Estimates, from a fitted model

Columns: ML-estimated band gap [electron volts]; ML-estimated highest phonon frequency [cm-1]; ML-estimated bulk modulus [GPa]; ML-estimated average volume per atom [Å³]
BBa6BrO7: 4.06 940 59 21.1
Gd6I13: 1.79 150 20.2 36.9
Ti0.4Si0.6Ge2O4: 2.68 970 48.5 14.83
NaInGe3Se8: 2.22 320 25.2 26.9
Cs2NaBiCl1.51I4.49: 2.06 190 13.6 41.9
Zn3Te2Au: 1.07 200 47.0 23.6
MgAg2SnS4: 2.17 370 51 23.5
CsGdCdO3: 3.80 550 74 18.00
K3SmSb2: 0.88 170 20.4 38.1
Zn3Te3O10: 3.57 760 65 13.44
Ni11P6O26: 4.77 1100 119 10.45
Mg6.9Li0.1P2H8O16: 6.95 2900 76 9.00
NaZn4(BO3)3: 2.49 1300 72 11.70
CaNa2SnS4: 3.01 350 30.9 23.3
Sr0.99Ba0.01O: 5.70 260 91 17.12
TaCu2.7Ag0.3S4: 2.75 420 42.1 20.6
Nd3V3Ge2O16: 3.17 910 124 13.00
Ca2MgTeO6: 4.30 770 142 11.65
HoInO3: 3.72 620 167 13.90
K2Cs4Mn2O5: 2.33 530 35.1 23.1
Rb2Sn2(BrF)3: 3.31 350 16.2 28.3
Eu2S3: 1.69 280 81 22.3
ZrS0.42Se1.58: 1.24 300 36.8 24.5
Na3BiP1.85V0.15O8: 3.50 1100 55 13.12